Task: estimate the ML-r²SCAN+rVV10 result for P6/mmm YCu5(11-21) on I23 Bi12GeO20(110) (remark: this method failed a lab check).
Answer: W_sep 2.10 J/m^2

Q: What does ML-r²SCAN+rVV10 give for a-Sb₀.₀₇Se₀.₆₅S₀.₂₈ (remark: a learned potential made the glass)?
A: The density is 3.79 g/cm3.

Task: estimate the ML-HSE06 with spin-orbit coupling where it matters, over all directions result for CaFeB₃O₇ (Cmme, No. 67).
Answer: me* 11.3 m0

Q: What does ML-r²SCAN with HSE06 band edges give for ZrB₁₂ on Si (111) (remark: this method failed a lab check)?
A: The n-type SBH is 0.41 eV.